Estimates for ideal, clean interfaces

TaN (10-10) (P-62m) on top of CrB4 (100) (Pnnm) | ML-r2SCAN+rVV10 | work of separation per unit area: 6.74 J/m²
Pb (111)/V-terminated VB2 (0001) interface | ML-r2SCAN+rVV10 (remark: this method has passed no lab check, and failed one on pairs that react) | interface separation energy: 2.81 J/m²
PdHg (110) (P4/mmm) on top of ThSe (100) (Fm-3m) | ML-r2SCAN+rVV10 | work of separation per unit area: 1.6 J/m²
AuSn4 (010) (Ccce) on top of Ta5B6 (010) (Cmmm) | ML-r2SCAN+rVV10 | work of separation per unit area: 2.18 J/m²
Sc (0001)/ZrSiO4 (100) interface | ML-r2SCAN+rVV10 (remark: this method failed a lab check: a work of adhesion's change between two substrates) | interface separation energy: 2 J/m²
MoS2 (0001) (P6_3/mmc) on top of Bi2O2Se (101) (I4/mmm) | ML-r2SCAN+rVV10 | work of separation per unit area: 0.35 J/m²
P4/mmm FePt(101) on Pm-3m SrHg(100) | ML-r2SCAN+rVV10 | work of separation per unit area: 2.35 J/m²
Rh (100) (Fm-3m) on top of NiS (11-20) (R3m) | ML-r2SCAN+rVV10 | work of separation per unit area: 3.02 J/m²